1. amorphous Si62Al32B6 oxynitride with 12% N: ML-r2SCAN+rVV10 (remark: a learned potential made the glass) formation energy per atom -2.72 eV per atom
2. GaSb/In0.4375Al0.5625As on GaAs(001): ML-HSE06 + SOC (remark: this method failed a lab check) valence band discontinuity ΔEv (positive if higher in the first layer) 1.33 eV
3. amorphous 45.1TeO2·45.1HfO2·9.9Nb2O5: ML-r²SCAN (remark: a learned potential made the glass) static dielectric constant ε0 18.2
4. Ta2Cu2Zr (P-3m1, No. 164): ML-r²SCAN resistivity ρ at 300 K 36.3 μΩ cm
5. Ba2B5O9Cl (Pnn2): ML-HSE06 high-frequency relative permittivity 2.73
6. monolayer BiOI on W(100): ML-r2SCAN+rVV10 with HSE06 band edges (remark: this method failed a lab check) electron Schottky barrier -0.70 eV
7. a-Mg9Sb21Se70: ML-r2SCAN+rVV10 (remark: a learned potential made the glass) density (d) 4.77 g/cc
8. HfBa2O4 (I4/mmm, No. 139), v_O (q = 0), O-rich chemical potentials: ML-r²SCAN E_form 6.76 eV
9. amorphous Cu50Sr23Zr19P8 oxynitride with 44% N: ML-r²SCAN (remark: a learned potential made the glass) static dielectric constant ε0 16.3
10. KLaO2 (10-11) [R-3m] deposited on GeO2 (101) [P42/mnm]: ML-r2SCAN+rVV10 (remark: this method failed a lab check) work of separation per unit area 1.00 J m-2
11. Cr5YP3 (P21/m, No. 11), v_P (q = 0), P-rich chemical potentials: ML-r²SCAN E_form 3.63 eV
12. Ga4HgSrS8 (P-4, No. 81): ML-r2SCAN+rVV10 formation energy from the elements -0.98 eV per atom
13. Ni3Ca2Ge (R-3m, No. 166): ML-r²SCAN ħω_p 3.95 eV
14. Al2HgS2 (10-14) (R-3m, No. 166), from the bulk band edges: ML-HSE06 valence band maximum below the vacuum level 5.88 eV
15. single-layer ZrNCl on a Cr (110) electrode: ML-r2SCAN+rVV10 with HSE06 band edges (remark: this method failed a lab check) electron Schottky barrier -0.08 eV
16. SiGe (110) [F-43m] on AlInP2 (100) [P-4m2] [zincblende (110)]: ML-r2SCAN+rVV10 with HSE06 band edges valence band discontinuity ΔEv (positive if higher in the film) 1.03 eV
17. Si2BPt (R-3m, No. 166): ML-r²SCAN formation energy from the elements -0.10 eV per atom
18. Tb2Tl2TePdSe7 (C2/c, No. 15): ML-r2SCAN+rVV10 bulk elastic modulus 41.5 GPa
19. AgNbO3/KTaO3 on AgNbO3(001): an ML model of a dielectric-dependent hybrid + SOC (remark: this method failed a lab check) valence band discontinuity ΔEv (positive if higher in the first layer) 0.97 eV
20. amorphous Ta0.6Zr0.4O2.3 on 4H-SiC: ML-r2SCAN with hybrid band edges (remark: a learned potential made the glass; this method failed a lab check) conduction band discontinuity (insulator minus the semiconductor) 0.33 eV
21. a-Si0.69Hf0.18Ba0.13O0.712N0.772: ML-r2SCAN with HSE06's shift (remark: a learned potential made the glass; this method failed a lab check) estimated Tauc band gap 4.08 eV
22. amorphous 25.8B2O3·41.5SiO2·32.7MgO: ML-r2SCAN+rVV10 (remark: a learned potential made the glass) formation energy per atom -2.79 eV per atom
23. ZrZn2P4WO17 (C2/c): ML-r²SCAN formation energy from the elements -2.44 eV per atom
24. Cu2Li2TeO6 (C2/m, No. 12): ML-r2SCAN+rVV10 electron band mass 14.8 m0